formula & symmetry & case & functional & remark & result \\
\hline
Tl2CaO2 & #15 & - & ML-r²SCAN & - & bulk modulus B 28.0 GPa \\
Zn3Al6SiP4Se8(101) surface & #82 & from the bulk band edges & ML-HSE06 & - & ionization energy 6.41 eV \\
AuSn4(010) deposited on Cu2O(110) & - & - & ML-r2SCAN+rVV10 & this method failed a lab check & work of separation (WoS) 1.34 J m⁻² \\
Te0.87Mg0.13O1.314N0.371 glass & - & - & ML-HSE06 & a learned potential made the glass & predicted bandgap with tail states 2.86 eV \\
Ag32As48Se20 glass & - & - & ML-r2SCAN with HSE06's shift & a learned potential made the glass; this method failed a lab check & predicted Tauc gap 0.52 eV \\
Ba2Ta5Nb10O32 & #146 & - & ML-r²SCAN & - & formation energy from the elements -2.93 eV atom⁻¹ \\
TiSi2H6Cl6 & #188 & - & ML-r²SCAN & - & high-frequency dielectric constant ε∞ (r2SCAN) 3.05 \\
Al0.8La0.14Zn0.06O0.945N0.35 glass & - & - & ML-r2SCAN+rVV10 & a learned potential made the glass & per-atom formation energy -2.68 eV atom⁻¹ \\
nordenskiöldine (CaSn(BO3)2) & - & N_O & ML-r2SCAN with HSE06 band edges & further charges may be stable & ε(0/-1) − Ev 3.21 eV \\
Zn4TeSe2S & #121 & - & ML-r2SCAN+rVV10 & - & rigidity modulus 29.8 GPa \\
ML WS2 supported on Os(10-10) & - & - & ML-r2SCAN+rVV10 & - & unrelaxed work of adhesion 1.58 J m⁻² \\
CaLaGa3S7 & P21 & N on S's site & ML-DD-RSH-CAM & further charges may be stable & ε(0/-1) − Ev 0.80 eV \\
LiClO2 & #138 & - & ML-r2SCAN+rVV10 & - & bulk modulus B 40.0 GPa \\
Cd3Zn3(BO3)4 & #12 & - & ML-r²SCAN & - & rigidity modulus 38.1 GPa \\
ML MoTe2 supported on VSe2 & - & - & ML-r2SCAN+rVV10 with HSE06 band edges & this method failed a lab check & barrier height ΦBn 1.18 eV \\
K2Rb2Na4YAgSb4 & #156 & - & ML-r2SCAN+rVV10 & - & conduction-band effective mass 0.52 m_e \\
Al(111) deposited on Bi2Ru2O7(111) & - & - & ML-r2SCAN+rVV10 & this method failed a lab check & work of separation (WoS) 3.00 J m⁻² \\
Pd2As on AlGaSb2(110) & - & - & ML-r²SCAN & - & areal energy density of the interface -0.04 J m⁻² \\
rhodium containing dissolved fluorine at 650 kelvin & - & - & ML-r²SCAN & - & segregation free energy at grain boundaries (ΔF_seg) -1.38 eV \\
La2Mg22AlAu & C2/m & - & ML-r²SCAN & - & predicted energy band gap 0.00 eV \\
BaLiSeF(101) surface & #129 & from the bulk band edges & ML-r²SCAN & - & ionization energy 4.57 eV \\
crystalline Mn3ZrN4 on amorphous SiO2 & - & - & ML-r²SCAN & a learned potential made the glass; this method failed a lab check & gate electrode EWF 3.74 eV \\
bilayer CuInP2Se6 & - & - & ML-r2SCAN+rVV10 & this method failed a lab check & reversible work of separation per unit interface area 0.277 J m⁻² \\
Hf2N2S & Immm & Al on Hf's site & ML-HSE06 & further charges may be stable & ε(0/-1) − Ev 0.15 eV \\